Predictions of a model fitted to DFT for possibly hypothetical materials (not simulated directly):

tetragonal Ca₃OsS₅ [I4/mcm]
functional: ML-r2SCAN+rVV10
ΔE(VB1–VB2): 0.105 eV

Ca(SH)Br [P63mc]
functional: ML-r2SCAN+rVV10
ΔE(VB1–VB2): 0.000 eV

monoclinic Sr₆RhP₂Cl₃ [C2/m]
functional: ML-r2SCAN+rVV10
ΔE(VB1–VB2): 0.002 eV

CsBr4Cl [I41/amd]
functional: ML-r2SCAN+rVV10
ΔE(VB1–VB2): 0.003 eV

monoclinic C₆H₆ONbI [P2₁]
functional: ML-r2SCAN+rVV10
ΔE(VB1–VB2): 0.002 eV

monoclinic C₁₀H₁₆MgO₁₄ [P2/m]
functional: ML-r2SCAN+rVV10
ΔE(VB1–VB2): 0.061 eV

monoclinic Nd₃Si₂O₈Br [C2/c]
functional: ML-r²SCAN
ΔE(VB1–VB2): 0.006 eV

tetragonal Cs₂IrO₂Br₄ [I4/mmm]
functional: ML-r2SCAN+rVV10
ΔE(VB1–VB2): 0.435 eV

triclinic SeBr₃I [P1]
functional: ML-r2SCAN+rVV10
ΔE(VB1–VB2): 0.058 eV

monoclinic NaBi(BrO₃)Cl₃ [P2₁/c]
functional: ML-r²SCAN
ΔE(VB1–VB2): 0.000 eV

tetragonal MgSe [I4/m]
functional: ML-r2SCAN+rVV10
ΔE(VB1–VB2): 0.047 eV

RbSc(CO3)2 [R-3]
functional: ML-r²SCAN
ΔE(VB1–VB2): 0.034 eV